## InTlO3 (R-3), (0001) surface
ML-r²SCAN results
IP: 6.85 eV

## HfBiTe (P2_13), Hf and Bi on each other's sites, charge: 0
ML-r²SCAN results
formation energy of a close antisite pair: 2.81 eV

## Pd2Si on AlGaAs2(001)
ML-r2SCAN with HSE06 band edges results
remark: this method failed a lab check
Schottky barrier height for electrons: 1.03 eV

## TeO3 (P21/m), (011) surface
ML-r²SCAN results
IP: 8.50 eV